Estimates for ideal, clean interfaces

[ML-estimated r2SCAN+rVV10] Ni₂Si(100) on top of Mo(110): interfacial work of separation = 4.58 J/m2
[ML-estimated r2SCAN+rVV10] SrHg(110) on top of SrMg₂As₂(0001) (remark: this method failed a lab check: work of separation): interfacial work of separation = 0.94 J/m2